Surrogate-model predictions

Pm-3m FeRh(100) on 6H SiC(10-10) by ML-estimated r2SCAN+rVV10 (remark: this method failed a lab check: work of separation) -> work of separation 4.6 J/m²
Ta2N (0001) (P-31m) covered by LaZn (111) (Pm-3m) by ML-estimated r2SCAN+rVV10 -> work of separation 3.2 J/m²